ML-r2SCAN+U predicts that the (113) surface of MoF4 (P42/mnm) has a valence band maximum below the vacuum level of 7.12 eV.
ML-r2SCAN predicts that Zn2CdO3 (13-1) (Cc) has a valence band maximum below the vacuum level of 5.77 eV.
ML-r2SCAN predicts that the (101) surface of Ge2Al2O7 (C2/m) has a valence band maximum below the vacuum level of 7.95 eV.
ML-r2SCAN predicts that the (100) surface of Fe2IrNb3O12 (P21/c) has a valence band maximum below the vacuum level of 5.73 eV.
ML-r2SCAN gives the (11-20) surface of Al6TeO12 (P6) a valence band maximum below the vacuum level of 6.73 eV.
ML-r2SCAN+rVV10 predicts that CdAg2P8 (001) (P21/c) has a valence band maximum below the vacuum level of 4.68 eV.
ML-r2SCAN predicts that TiZr3Pb4O12 (20-1) (P21) has a valence band maximum below the vacuum level of 5.64 eV.
ML-r2SCAN gives TaTi2ScO8 (001) (P2/m) a valence band maximum below the vacuum level of 7.68 eV.
ML-r2SCAN+rVV10 gives AgInTlAsSe2 (001) (P21/c) a valence band maximum below the vacuum level of 4.66 eV.
ML-r2SCAN gives the (40-1) surface of Sc16O16TeSe7 (C2/m) a valence band maximum below the vacuum level of 4.93 eV.
ML-r2SCAN+U predicts that CrAlS3 (0001) (P-3) has a valence band maximum below the vacuum level of 6.75 eV.
ML-r2SCAN gives the (01-11) surface of NaY2FeIrH12 (R3m) a valence band maximum below the vacuum level of 4.25 eV.
ML-r2SCAN gives the (11-20) surface of Cd4Te3Se (P3m1) a valence band maximum below the vacuum level of 5.65 eV.
ML-r2SCAN predicts that ZnCaO2 (001) (P4/nmm) has a valence band maximum below the vacuum level of 4.24 eV.
ML-r2SCAN gives MoMgO4 (001) (P-1) a valence band maximum below the vacuum level of 7.96 eV.
ML-r2SCAN gives Mg2Ge (100) (Fm-3m) a valence band maximum below the vacuum level of 3.56 eV.